Estimated by a model fitted to DFT

* P-4m2 AlInAs2(100) [zincblende (110)] on Pm-3m Ca3PN(110): surrogate r2SCAN+rVV10 work per unit area to separate the interface into two free surfaces 0.92 J/m2
* Im-3m Na(100) on Immm LiC(011): surrogate r2SCAN+rVV10 (remark: this method failed a lab check: work of separation) work per unit area to separate the interface into two free surfaces 0.44 J/m2
* Pm-3m Sr$_{3}$SnO(110)/Fm-3m Ag(111) interface: surrogate r2SCAN+rVV10 work per unit area to separate the interface into two free surfaces 1.04 J/m2
* P6$_{3}$/mmc Pt$_{2}$B(0001)/P-3m1 HfS$_{2}$(0001) interface: surrogate r2SCAN+rVV10 (remark: this method failed a lab check: work of separation) work per unit area to separate the interface into two free surfaces 1.18 J/m2
* P-3m1 Ni$_{2}$In$_{3}$(01-11)/I4/mmm Na$_{4}$OI$_{2}$(001) interface: surrogate r2SCAN+rVV10 (remark: this method failed a lab check: work of separation) work per unit area to separate the interface into two free surfaces 0.29 J/m2
* P6$_{3}$/mmc Tm(0001)/P-6m2 LiPd(10-11) interface: surrogate r2SCAN+rVV10 work per unit area to separate the interface into two free surfaces 2.61 J/m2
* P6$_{3}$/mmc Ta$_{2}$AlC(0001)/Cmc2$_{1}$ Gd$_{3}$GaO$_{6}$(110) interface: surrogate r2SCAN+rVV10 (remark: this method failed a lab check: work of separation) work per unit area to separate the interface into two free surfaces 2.02 J/m2
* Ni(111) in contact with B$_{2}$O$_{3}$(01−11): surrogate r2SCAN+rVV10 (remark: this method failed a lab check: a work of adhesion's change between two substrates) reversible work per unit area to separate the interface into two free surfaces 0.64 J/m2
* Pm-3m RuAl(110) on P-6m2 GaSe(0001): surrogate r2SCAN+rVV10 (remark: this method failed a lab check: work of separation) work per unit area to separate the interface into two free surfaces 0.81 J/m2
* Pm-3m Ni$_{3}$Si(100)/I4/mmm TaNi$_{2}$(001) interface: surrogate r2SCAN+rVV10 work per unit area to separate the interface into two free surfaces 4.71 J/m2
* Fm-3m Cu(100)/P6/mmm NbAu$_{2}$(11-20) interface: surrogate r2SCAN+rVV10 work per unit area to separate the interface into two free surfaces 3.7 J/m2
* R-3m RbLuS$_{2}$(0001)/R-3m NaInS$_{2}$(10-11) interface: surrogate r2SCAN+rVV10 work per unit area to separate the interface into two free surfaces 0.86 J/m2
* P6$_{3}$/mmc PtSn(10-10)/P2$_{1}$/m MoTe$_{2}$(001) interface: surrogate r2SCAN+rVV10 work per unit area to separate the interface into two free surfaces 0.57 J/m2
* P-62m Pd$_{2}$Ge(10-10)/Pna2$_{1}$ ZnGeN$_{2}$(100) interface: surrogate r2SCAN+rVV10 (remark: this method failed a lab check: work of separation) work per unit area to separate the interface into two free surfaces 2.22 J/m2
* Pm-3m TbZn(100)/Fd-3m MgAl$_{2}$O$_{4}$(100) interface: surrogate r2SCAN+rVV10 (remark: this method failed a lab check: work of separation) work per unit area to separate the interface into two free surfaces 2.67 J/m2
* Pm-3m TiIr$_{3}$(110)/Fd-3m Si(110) interface: surrogate r2SCAN+rVV10 (remark: this method failed a lab check: work of separation) work per unit area to separate the interface into two free surfaces 5.04 J/m2